Estimates, from a fitted model

Columns: ML-estimated high-frequency dielectric constant; ML-estimated Debye temperature Θ_D [K]; ML-estimated volume per atom [Å³]; ML-estimated bandgap [eV]
La3DyI3Cl9: 3.92, 189, 29.9, 4.89
SBr4: 4.99, 116, 32.7, 2.40
AgGe2MnO6: 4.18, 374, 11.98, 2.09
Er1.94Tb0.06S5O13: 2.98, 266, 15.11, 4.55
HfBr3: 8.0, 132, 30.9, 1.08
ILi2N3: 3.15, 229, 18.15, 4.60
B3Bi2K3O9 (Pna2_1): 3.20, 283, 14.92, 3.38
LaO3Te: 4.36, 303, 16.10, 3.48
GeP2S6: 5.2, 204, 24.5, 2.78
Li0.96K0.04Ge2N3: 4.50, 632, 11.25, 3.92
Ca6O9W: 3.63, 483, 13.48, 4.06
La0.041Al0.369In0.03Ga0.56N: 4.83, 647, 11.54, 3.85
TmTiO3: 4.28, 456, 11.39, 1.33
LuO4Sb (P2/c): 3.83, 392, 12.15, 4.27
HfN3P: 6.0, 549, 10.68, 3.40
CaH4Sn: 5.5, 325, 13.49, 2.60
CsH6Sb: 3.47, 158, 18.45, 3.66
V0.092Fe0.828O: 6.3, 465, 10.28, 1.24
CeCo4P12 (Im-3): 21.5, 621, 14.20, 0.18
Cl9LaP2: 3.31, 175, 28.7, 4.72
MnS6Sr2Te (P2_1/c): 6.1, 253, 24.1, 1.67
Fe0.83Cu0.17Cr2S4: 12.2, 380, 17.56, 0.90
Na0.6Ag0.4Br: 3.20, 180, 26.0, 3.66
BiBr3Cl15Nb3: 4.32, 151, 28.7, 2.31